{"formula": "niobium silver phosphide (NbAgP)", "sg": "Pnma", "xc": "ML-r2SCAN meta-GGA", "atomization energy per atom [eV/atom]": 4.7}
{"formula": "palladium zinc arsenide (Pd4Zn2As)", "sg": "P4/mmm", "xc": "ML-r2SCAN meta-GGA", "Im ε_inter at ħω = 0.5 eV": 65}
{"formula": "vanadium zinc molybdenum oxide (V6Zn6Mo2O21)", "sg": "P-1", "xc": "ML-r2SCAN+U and HSE06", "highest infrared-active longitudinal optical mode frequency [1/cm]": 762}
{"formula": "Pu2Th4Sc6Te14O7", "sg": "P-1", "xc": "ML-r2SCAN meta-GGA", "hole polaron effective mass [m₀]": 0.8}